Surrogate-model predictions

surrogate r²SCAN+rVV10 run on hexagonal Co(10-11)/NdRhO₃(001) (remark: this method failed a lab check: work of separation) finished: work of interfacial separation = 2.89 J m⁻²
surrogate r²SCAN+rVV10 run on P4/mmm SrNb4O6(001) on Pm-3m TmIn3(100) finished: work of interfacial separation = 1.3 J m⁻²
surrogate r²SCAN+rVV10 run on ScAs(100)/Ta₂B(001) finished: work of interfacial separation = 2.52 J m⁻²
surrogate r²SCAN+rVV10 run on ThN(100)/NbSb₂(10-1) finished: work of interfacial separation = 1.74 J m⁻²
surrogate r²SCAN+rVV10 run on Ba₂OTe(001)/monoclinic HfO₂(10-1) finished: work of interfacial separation = 0.83 J m⁻²
surrogate r²SCAN+rVV10 run on AlGaAs₂(001) [zincblende (100)]/ThOTe(001) finished: work of interfacial separation = 0.51 J m⁻²
surrogate r²SCAN+rVV10 run on Cmc21 MoP2(010) on Pn-3m Cu2O(111) (remark: this method failed a lab check: work of separation) finished: work of interfacial separation = 1.67 J m⁻²
surrogate r²SCAN+rVV10 run on P63/mmc PdTe(0001) on P63/mmc SrCuAs(0001) (remark: this method failed a lab check: work of separation) finished: work of interfacial separation = 1.64 J m⁻²
surrogate r²SCAN+rVV10 run on CdBr₂(0001)/Al₄CO₄(110) finished: work of interfacial separation = 0.23 J m⁻²
surrogate r²SCAN+rVV10 run on YPt₃(100)/WC(11-20) finished: work of interfacial separation = 4.44 J m⁻²
surrogate r²SCAN+rVV10 run on I-42d MgSiAs2(100) on P21/c Ba2TiO4(010) finished: work of interfacial separation = 1.57 J m⁻²
surrogate r²SCAN+rVV10 run on TaMoN(001)/Bi(0001) finished: work of interfacial separation = 0.85 J m⁻²